# ML estimates for known or invented materials (not simulated directly)

ML-DD-RSH-CAM run on Ba2Si5N8 (space group Pmn2_1, No. 31), N vacancy defect (remark: further charges may be stable) finished: transition level ε(1-/0) measured from the VBM = 4.0 eV
ML-HSE06 run on KMgV3O9 (space group P-6c2, No. 188), C substituting for O (remark: further charges may be stable) finished: transition level ε(1-/0) measured from the VBM = 3.3 eV
ML-r2SCAN with HSE06 band edges run on Zr3N4 (space group I-43d, No. 220), W substituting for Zr (remark: further charges may be stable) finished: transition level ε(1-/0) measured from the VBM = 1.7 eV
ML-HSE06 run on Si2P2O (space group Cmc2_1, No. 36), Al substituting for Si (remark: further charges may be stable) finished: transition level ε(1-/0) measured from the VBM = 0.4 eV
ML-r2SCAN with HSE06 band edges run on HfOS (space group P2_13, No. 198), Al substituting for Hf (remark: further charges may be stable) finished: transition level ε(1-/0) measured from the VBM = 0.6 eV
ML-r2SCAN with HSE06 band edges run on Sr6ScAgN8O4 (space group I4/mmm), C on O's site (remark: further charges may be stable) finished: transition level ε(1-/0) measured from the VBM = 0.9 eV
ML-HSE06 run on Na2LiCa12Ga3As12 (space group P-1), Ga vacancy (remark: further charges may be stable) finished: transition level ε(1-/0) measured from the VBM = 0.5 eV
ML-r2SCAN with HSE06 band edges run on AgInO2 (space group P2_1/c, No. 14), Ag-on-In antisite (remark: further charges may be stable) finished: transition level ε(1-/0) measured from the VBM = 1.1 eV
ML-HSE06 run on Sr2(SbO3)(OH)3 (space group P-62m), F on O's site (remark: further charges may be stable) finished: transition level ε(1-/0) measured from the VBM = 3.6 eV
ML-DD-RSH-CAM run on SrLaAuTe2Se (space group Cmcm, No. 63), Sr vacancy defect (remark: further charges may be stable) finished: transition level ε(1-/0) measured from the VBM = 0.1 eV
ML-r2SCAN+rVV10 with HSE06 band edges run on LiBiCuSbS4 (space group Pmn2_1, No. 31), O substituting for S (remark: further charges may be stable) finished: transition level ε(1-/0) measured from the VBM = 1.7 eV
ML-DD-RSH-CAM run on Er2ZrS5 (space group Pnma, No. 62), Nb substituting for Zr (remark: further charges may be stable; 4f levels left out) finished: transition level ε(1-/0) measured from the VBM = 1.8 eV
ML-r2SCAN with HSE06 band edges run on InSi5Ge2As6 (space group P63mc), Mg on In's site (remark: further charges may be stable) finished: transition level ε(1-/0) measured from the VBM = 0.1 eV
ML-HSE06 run on Cu2Al2TeSe3 (space group C2, No. 5), La substituting for Al (remark: further charges may be stable) finished: transition level ε(1-/0) measured from the VBM = 2.0 eV
ML-r2SCAN with HSE06 band edges run on ZnPtF6 (space group R-3, No. 148), Tb substituting for Pt (remark: further charges may be stable; 4f levels left out) finished: transition level ε(1-/0) measured from the VBM = 1.2 eV
ML-r2SCAN+rVV10 with HSE06 band edges run on Ga2Te3 (space group Cc, No. 9), Pd substituting for Ga (remark: further charges may be stable) finished: transition level ε(1-/0) measured from the VBM = 0.3 eV